Surrogate-model predictions

- zirconium monosulfide (001) (P4/nmm)/Ga2AsP (001) (P-4m2) [zincblende (100)] stack: ML-predicted r²SCAN+rVV10 (remark: this method failed a lab check: work of separation) interfacial work of separation 0.38 J/m^2
- Bi3Se4 (0001) (R-3m)/NdGa2 (10-11) (P6/mmm) stack: ML-predicted r²SCAN+rVV10 interfacial work of separation 1.44 J/m^2
- Pm-3n Nb3Pt(100) on Fm-3m NbN(100): ML-predicted r²SCAN+rVV10 interfacial work of separation 3.31 J/m^2
- magnesium germanium arsenide (100) (I-42d)/potassium bismuthide (0001) (P63/mmc) stack: ML-predicted r²SCAN+rVV10 interfacial work of separation 0.98 J/m^2
- Ta3B2 (100) (P4/mbm)/BaMoO3 (100) (Pm-3m) stack: ML-predicted r²SCAN+rVV10 interfacial work of separation 3.51 J/m^2
- RuAl(110) on N-ended Ti3AlN(001) (antiperovskite structure): ML-predicted r²SCAN+rVV10 (remark: this method has passed no lab check, and failed one on pairs that react) interfacial work of separation 3.78 J/m^2
- YAG (100) (Ia-3d)/SnF3 (100) (Fm-3m) stack: ML-predicted r²SCAN+rVV10 interfacial work of separation 1.08 J/m^2
- vanadium dihydride (111) (Fm-3m)/boron subarsenide (0001) (R-3m) stack: ML-predicted r²SCAN+rVV10 (remark: this method failed a lab check: work of separation) interfacial work of separation 3.04 J/m^2
- P63/mmc Pm(0001) on R-3 CrI3(0001): ML-predicted r²SCAN+rVV10 (remark: this method failed a lab check: work of separation) interfacial work of separation 1.46 J/m^2
- Mo3B2 (201) (P4/mbm)/rubidium azide (001) (I4/mcm) stack: ML-predicted r²SCAN+rVV10 (remark: this method failed a lab check: work of separation) interfacial work of separation 0.93 J/m^2
- niobium (110) (Im-3m)/ruthenium dioxide (100) (P42/mnm) stack: ML-predicted r²SCAN+rVV10 interfacial work of separation 5.04 J/m^2
- Ti2InN (0001) (P63/mmc)/lithium sulfide (111) (Fm-3m) stack: ML-predicted r²SCAN+rVV10 (remark: this method failed a lab check: work of separation) interfacial work of separation 1.08 J/m^2
- iridium oxide (100) (P42/mnm)/nickel disilicide (110) (Fm-3m) stack: ML-predicted r²SCAN+rVV10 interfacial work of separation 3.14 J/m^2
- Sr2Nb5O9 (001) (P4/mmm)/Ru4Si3 (001) (Pnma) stack: ML-predicted r²SCAN+rVV10 interfacial work of separation 1.96 J/m^2
- C2/m TaSb2(001) on Pm-3m TiRu(110): ML-predicted r²SCAN+rVV10 interfacial work of separation 3.95 J/m^2
- Fm-3m ZrN(100) on Pmn21 Cu3AsS4(010): ML-predicted r²SCAN+rVV10 (remark: this method failed a lab check: work of separation) interfacial work of separation 2.02 J/m^2